These calculated values have been blurred a little, so none is exact

rock salt MgO in Fm-3m, no. 225, vacancy-assisted diffusion of substitutional beryllium on magnesium sites, q=-2 | approximate HSE06 hybrid DFT | migration energy (E_m) for three-dimensional transport: 1.99 eV
BAs in F-43m, Al migration by the vacancy mechanism, zinc-blende, on B's site, paired with a vacancy of B, charge -3 | approximate HSE06 hybrid DFT (remark: The r2SCAN search in 216 sites also met a path whose top is at only about 3.4 eV) | migration energy (E_m) for three-dimensional transport: 4 eV
rutile SnO₂ in P4₂/mnm, no. 136, interstitial titanium (Tiᵢ) diffusion, q=+3, unpaired electrons: 1 | approximate HSE06 hybrid DFT (remark: At the lowest form or the saddle a carrier is only weakly bound, and spreads over much of the supercell) | E_m along [0 0 1]: 0.76 eV
AlAs in F-43m, Au migration by the interstitial mechanism, zinc-blende, charge -1 | approximate HSE06 hybrid DFT | migration energy (E_m) for three-dimensional transport: 0.6 eV